Estimates, from a fitted model

Columns: ML-estimated Debye temperature [kelvins]; ML-estimated thermal conductivity [W/mK]; ML-estimated formation energy [eV/at.]; ML-estimated volume per atom [Å³ per atom]; ML-estimated Vickers hardness [gigapascals]
orthorhombic Sm2Bi5Ga3 (Pmn21, no. 31) 180 11 -0.52 27.7 1.94
ScCu4Bi 260 8 -0.25 15.58 3.32
Rh1.08Sn0.9C0.1 300 13 -0.46 16.93 5.3
FeTaS4 270 6.1 -0.87 18.59 2.99
V0.13Nb0.87 270 30 -0.02 17.59 1.47
Tm3Au 160 3.9 -0.53 26.3 2.12
hexagonal SmSbIr (P-6m2, no. 187) 240 7.3 -0.96 21.8 5.0
Mn2.66Rh4.6Co0.4B2 370 13 -0.41 12.09 6.7
V0.03Ta0.97 250 45 -0.02 17.96 1.39
Fe0.71Ni0.29Ta2 300 11 -0.12 15.66 12.0
NaCl-type TeSi 260 7.0 -0.01 25.0 2.21
EuFe4P3 410 5.0 -0.71 14.19 7.6
Eu3Mn4Nb3Ge8 320 2.8 -0.56 18.61 6.0
YPtBi2 170 13 -0.76 25.0 2.15
SmAu4Co2 210 16 -0.28 17.06 3.49
Zr3Ni2P3 480 11 -1.30 15.18 8.6
cubic Ir6Cr6C (Fd-3m, no. 227) 400 7.1 -0.19 12.66 10.1
Ga2Pb2S5 210 1.0 -0.73 23.8 1.76
YGe2 280 14 -0.66 20.6 3.20
SrNi1.8Cu0.2Sb2 250 21 -0.55 21.1 3.81
CeVFe11 360 9 -0.05 13.22 6.5
H18Os2C6O3 280 2.5 -0.31 9.07 1.93
hexagonal NaTe2Zn9 (P6/mmm, no. 191) 240 4.7 -0.28 20.8 2.23
GdMgInIrPd2 230 18 -0.71 18.45 5.3